Task: estimate the ML-r2SCAN+U shifted to the HSE06 gap result for BaSrFe4O8 in Imm2, no. 44.
Answer: refractive index n_c at 589 nm 2.01

Q: What does ML-r2SCAN+rVV10 shifted to the HSE06 gap give for Rb5ErSn4SeBr14 in P-1, no. 2?
A: The refractive index n_c at 589 nm is 2.27.